ML estimates for real and hypothetical materials (not simulated directly)

Compound, Functional, Remark, Electron barrier [eV]
Fm-3m ZrC(100) on P63/mmc GaS(0001), ML-r²SCAN+rVV10 with HSE06 band edges, this method failed a lab check, 0.2
Fm-3m Ag(100) on Pn-3m SiC2N4(100), ML-r²SCAN+rVV10 with HSE06 band edges, this method failed a lab check, 3.4
film of tetragonal Pt₂Si(100) on tetragonal CuAlTe₂(001), ML-r²SCAN+rVV10 with HSE06 band edges, this method failed a lab check, 1.7
film of orthorhombic Ag₃Sn(100) on orthorhombic Sb₂S₃(100), ML-r²SCAN+rVV10 with HSE06 band edges, this method failed a lab check, 0.4
film of orthorhombic Ni₂Si(101) on trigonal Te(10-10), ML-r²SCAN+rVV10 with HSE06 band edges, this method failed a lab check, 0.3
film of orthorhombic Cu₃Al(100) on orthorhombic MoO₃(100), ML-r²SCAN+rVV10 with HSE06 band edges, this method failed a lab check, 0.2
P-3m1 Ta2C(0001) on P42/mnm TiO2(101), ML-r²SCAN+rVV10 with HSE06 band edges, this method failed a lab check, 0.5
film of cubic Th(100) on rhombohedral CuInO₂(01-12), ML-r²SCAN+rVV10 with HSE06 band edges, this method failed a lab check, 0.1
film of hexagonal Hf₂S(0001) on cubic Ar(110), ML-r²SCAN+rVV10 with HSE06 band edges, this method failed a lab check, 3.8
film of cubic NdCd(111) on rhombohedral AlF₃(01-12), ML-r²SCAN+rVV10 with HSE06 band edges, this method failed a lab check; 4f levels left out, 2.1
film of hexagonal Pd₂Si(10-10) on rhombohedral RbIO₃(11-20), ML-r²SCAN+rVV10 with HSE06 band edges, this method failed a lab check, 0.9
film of monoclinic Ta₂Se₃(10-1) on cubic Mg₂Sn(110), ML-r²SCAN+rVV10 with HSE06 band edges, this method failed a lab check, 0.2
P-6m2 WN(0001) on P21/c Ba3As14(001), ML-r²SCAN+rVV10 with HSE06 band edges, this method failed a lab check, 1.0
film of tetragonal VNi₃(101) on trigonal BaZnO₂(10-10), ML-r²SCAN+rVV10 with HSE06 band edges, this method failed a lab check, 0.8
"film of W(100) [Pm-3n] on cubic SrO(100), coincidence cell 2", ML-r²SCAN+rVV10 with HSE06 band edges, this method failed a lab check, 0.9
Cmcm NiB(010) on Cmcm CaSO4(010), ML-r²SCAN+rVV10 with HSE06 band edges, this method failed a lab check, 4.1
film of hexagonal Tb(10-10) on orthorhombic TlI(111), ML-r²SCAN+rVV10 with HSE06 band edges, this method failed a lab check; 4f levels left out, 0.5
film of hexagonal Ti₂GaC(0001) on cubic CuBr(110), ML-r²SCAN+rVV10 with HSE06 band edges, this method failed a lab check, 0.6
R-3m LiPb(11-20) on I4/mmm Bi2O2Se(101), ML-r²SCAN+rVV10 with HSE06 band edges, this method failed a lab check, -0.7
Pbcn Mo2C(101) on F-43m BAs(110), ML-r²SCAN+rVV10 with HSE06 band edges, this method failed a lab check, 1.4
film of cubic HoRh(110) on tetragonal Ba₂ZrS₄(001), ML-r²SCAN+rVV10 with HSE06 band edges, this method failed a lab check; 4f levels left out, -0.9
film of cubic Pt(100) on cubic BaSe(100), ML-r²SCAN+rVV10 with HSE06 band edges, this method failed a lab check, 0.8
film of hexagonal Hf(10-10) on tetragonal TeO₂(110), ML-r²SCAN+rVV10 with HSE06 band edges, this method failed a lab check, 1.5
film of tetragonal Gd₂BiO₂(103) on cubic Ge(100), ML-r²SCAN+rVV10 with HSE06 band edges, this method failed a lab check; 4f levels left out, 0.8